# Learned estimates of DFT results for materials that may not exist (not simulated directly)

crystal; space group; functional; result
monoclinic C18H16; P21/c, #14; ML-HSE06 with spin-orbit coupling where it matters, averaged at 300 K, over all directions; average hole effective mass (HSE06) 4.9 mₑ
Sc9GaSi3PbS24; R3; ML-r2SCAN meta-GGA; effective mass (holes) 4.6 mₑ
tetragonal CeNpO2Se; I4mm, #107; ML-r2SCAN meta-GGA; effective mass (holes) 19.2 mₑ
rhombohedral InAlGe2Se2; R3m, #160; ML-r2SCAN+rVV10; effective mass (holes) 0.37 mₑ
NaGeAs; P63mc; ML-r2SCAN meta-GGA; effective mass (holes) 0.38 mₑ
cubic ordered Ga0.875Al0.125P; F-43m, #216; ML-r2SCAN+rVV10; effective mass (holes) 0.48 mₑ
rhombohedral NaZn4AuSc2O8; R-3m, #166; ML-r2SCAN meta-GGA; effective mass (holes) 1.55 mₑ
triclinic Ho4Ge2Br3Cl; P1, #1; ML-r2SCAN+rVV10; effective mass (holes) 0.70 mₑ